| formula | theory | remark | result |
|---|---|---|---|
| ZnSnAs2 (100) [I-42d] on top of OsS2 (010) [Pnnm], fit 2 | ML-r2SCAN+rVV10 with HSE06 band edges | - | hole barrier from ZnSnAs2 into OsS2 0.60 eV |
| BeO (11-20) [P63mc] on top of PbTe (110) [Fm-3m] | ML-r2SCAN+rVV10 with HSE06 band edges | - | hole barrier from BeO into PbTe -3.76 eV |
| Fm-3m CeO2(110) on Pnma GdScO3(100) | ML-r2SCAN+rVV10 with HSE06 band edges | 4f levels left out | hole barrier from CeO2 into GdScO3 -0.09 eV |
| Ga2AsP (100) [P-4m2] [zincblende (110)] on top of Gd3NbO7 (010) [Cmcm] | ML-r2SCAN+rVV10 with HSE06 band edges | 4f levels left out | hole barrier from Ga2AsP into Gd3NbO7 1.96 eV |
| FeS2 (100) [Pa-3] on top of Ba2BiSbO6 (11-20) [R-3] | ML-r2SCAN+rVV10 with HSE06 band edges | - | hole barrier from FeS2 into Ba2BiSbO6 0.05 eV |
| P-6m2 GaSe(0001) on P63/m Si3N4(10-10) | ML-r2SCAN+rVV10 with HSE06 band edges | - | hole barrier from GaSe into Si3N4 0.74 eV |
| Pr2O3 (01-11) [P-3m1] on top of MoTe2 (0001) [P63/mmc] | ML-r2SCAN+rVV10 with HSE06 band edges | 4f levels left out | hole barrier from Pr2O3 into MoTe2 -1.26 eV |
| BaNiO3 (10-10) [P63/mmc] on top of Bi2GeTe4 (0001) [R-3m] | ML-r2SCAN+rVV10 with HSE06 band edges | - | hole barrier from BaNiO3 into Bi2GeTe4 -0.85 eV |
| RbAgO (100) [I4/mmm] on top of Si2N2O (110) [Cmc21] | ML-r2SCAN+rVV10 with HSE06 band edges | - | hole barrier from RbAgO into Si2N2O 1.14 eV |
| CeO2 (110) [Fm-3m] on top of RuAs2 (010) [Pnnm] | ML-r2SCAN+rVV10 with HSE06 band edges | - | hole barrier from CeO2 into RuAs2 -1.77 eV |
| MgAl2O4 (100) [Fd-3m] on top of BaTiO3 (100) [P4mm] | ML-r2SCAN+rVV10 with HSE06 band edges | - | hole barrier from MgAl2O4 into BaTiO3 -1.57 eV |
| ScN (100) [Fm-3m] on top of KF (100) [Fm-3m] | ML-r2SCAN+rVV10 with HSE06 band edges | - | hole barrier from ScN into KF 5.91 eV |
| KF (100) [Fm-3m] on top of Li3Sb (111) [Fm-3m] | ML-r2SCAN+rVV10 with HSE06 band edges | - | hole barrier from KF into Li3Sb -6.71 eV |
| ZnO (11-20) [P63mc] on top of InGaP2 (112) [P-4m2] [zincblende (110)] | ML-r2SCAN+rVV10 with HSE06 band edges | - | hole barrier from ZnO into InGaP2 -1.71 eV |
| KErTe2 (10-14) [R-3m] on top of CdTe (110) [F-43m] | ML-r2SCAN+rVV10 with HSE06 band edges | 4f levels left out | hole barrier from KErTe2 into CdTe 0.18 eV |
| P4/nmm SrHBr(001) on I4/mmm SrO2(001), fit 2 | ML-r2SCAN+rVV10 with HSE06 band edges | - | hole barrier from SrHBr into SrO2 -0.73 eV |